Crystal  Space group  System  Theory  Remark  Result
Mg on InAlAs$_2$ (110)  -  -  ML-r²SCAN  -  energy per unit interface area -0.29 J m-2
monoclinic Cu13 O7  C2/c  -  ML-r²SCAN+U  -  bulk modulus B 88 GPa
InGaP$_2$ (100) [zincblende (110)]/NdGaO$_3$ (001) stack  -  -  ML-r²SCAN+rVV10 with HSE06 band edges  4f levels left out  valence band offset (InGaP$_2$ relative to NdGaO$_3$) 3.05 eV
monoclinic Li1 Nd1 P8 S32 Sr18  Cm  -  ML-r²SCAN+rVV10  without LO-TO splitting  highest Γ-point phonon frequency 553 cm⁻¹
monoclinic Ni1 O36 Sr18 Ti8  C2/m  -  ML-r²SCAN  -  estimated VBM–CBM gap 1.52 eV
Nd2ScInO6  P31m  -  ML-r²SCAN  -  high-frequency dielectric constant ε$_∞$ (r2SCAN) 4.32
monoclinic B2 Mo2 O9  P2$_1$/c  (10$\bar{1}$) surface  ML-r²SCAN  -  ionization energy 8.38 eV
monoclinic Ca4 Hf2 O27 P7 Y1  C2/c  -  ML-HSE06  -  optical dielectric constant 2.76
P63/mmc BN(0001) on P213 OsSi(100)  -  -  ML-r²SCAN+rVV10  this method failed a lab check  separation work 0.45 J m-2
Fm-3m Be2C(111) on P21/m Pd6Si5(001)  -  -  ML-r²SCAN+rVV10  this method failed a lab check  separation work 1.74 J m-2
NdMnPO  P4/nmm  (102) surface  ML-GGA-PBEsol  -  specific surface energy 1.10 J m-2
tetragonal Cu1 Fe3 Si1  P4mm  Cu_Si–Si_Cu double antisite, charge: 0  ML-r²SCAN  -  formation energy of a close antisite pair 0.21 eV
AgGaS$_2$ (101)/B (10$\bar{1}$1) stack  -  -  ML-r²SCAN+rVV10 with HSE06 band edges  -  valence band offset (AgGaS$_2$ relative to B) -1.14 eV
monoclinic In1 S1  C2/m  -  ML-HSE06  -  optical dielectric constant 7.46
monoclinic Bi3 Sb1 Se3  P2$_1$/m  -  ML-r²SCAN+rVV10  -  modulus of elasticity in shear 17.3 GPa
rhombohedral Co17 Eu2  R$\bar{3}$m  -  ML-r²SCAN  -  bulk modulus B 143 GPa